Properties predicted by machine learning for materials that may not exist.

Ag6 O8 P2 S2 W1 (P-1) / ML-DFT-r2SCAN / isochoric specific heat at 298 K 0.34 J/(g K)
V1 Y2 (I4_1/amd) / ML-DFT-r2SCAN / spin polarisation at Fermi level -1 %
Ga1 O4 V1 (C2/m), (010) surface plane / ML-DFT-r2SCAN / filled surface states above valence top 0.24 eV
B2 Mg3 N4 (I4/mmm) / ML-DFT-r2SCAN / net moment 0.00 μB/atom
Mn3ZnPt2Au2 (Cmmm) / ML-DFT-r2SCAN / interband ε2 (1.25 eV) 31
Bi6 Cd1 Ga2 Te14 Zn1 (P2_1) / ML-DFT-r2SCAN / r2SCAN gap without the coupling 0.9 eV
Ca4Mg2Nb3Ga3N12 (C2221) / ML-DFT-r2SCAN / distance to the next conduction band 0.2 eV
Ag1 K4 O12 Pu3 (C2/m) / ML-r2SCAN+U shifted to the HSE06 gap / efficiency of an ideal solar cell 0.5 μm thick by direct absorption 21 %
Ge2 O6 Ti1 (C2/c) / ML-DFT-r2SCAN / mean longitudinal polar phonon 76 meV
Al4 As3 Ga2 Ni6 (P4/mmm) / ML-DFT-r2SCAN / absorption of a small sphere in water (400 to 700 nm) 16 μm²/μm³
Sc2 Se1 Te1 Zr2 (Imm2) / ML-DFT-r2SCAN / states at Fermi level with spin-orbit coupling 0.54 per eV per atom
WIr on GaP(001) / ML-r2SCAN with HSE06 band edges (remark: this method failed a lab check) / hole barrier 1.1 eV
Al6 O9 Sn2 Zn1 (Fm-3m) / ML-DFT-r2SCAN / gap slope with pressure -19 meV/GPa
Na1 Ni1 O6 W1 Y1 (F-43m) / ML-r2SCAN shifted to the HSE06 gap / onset of direct absorption at 10 per μm 4.5 eV
Al4 B1 C1 P1 (Imma), N incorporated on the C sublattice / ML-DFT-HSE06 (remark: further charges may be stable) / transition level below conduction band (+1/0) 0.0 eV
Lu1 O4 Sb1 (I4_1/a), (101) surface plane, from the bulk band edges / ML-DFT-HSE06 / electron affinity 3.0 eV
Cu2 Hg1 S4 Sn1 (I-42m), Mg incorporated on the Cu sublattice, growth conditions most conducive to defect formation / ML-r2SCAN with HSE06 band edges (remark: further charges may be stable) / formation energy with Fermi level at valence band top (charge +1) -0.1 eV
Al8 La1 Sc3 (R3m) / ML-DFT-r2SCAN / plasmonic quality −ε1/ε2 at 633 nm 0.1
Ca3 O6 Te1 (R3) / ML-r2SCAN shifted to the HSE06 gap / refractive index at 589 nm (across c) 1.8
Pd2NiPt2 (Immm) / ML-DFT-r2SCAN / daylight through a 10 nm film 20 %
Cu1 Sr1 Ti4 (Pmma) / ML-DFT-r2SCAN / width of hyperbolic range 0.00 eV
I3 Li15 O25 Tc2 (I-42d) / ML-r2SCANh, of the electrons alone, at long wavelengths / refractive index 1.8
Pd8RuZn2 (C2/m) / ML-DFT-r2SCAN / elastic constant (C33) 257 GPa
Ca4SbAsO (I4mm) / ML-DFT-r2SCAN / hole Frohlich coupling 1.3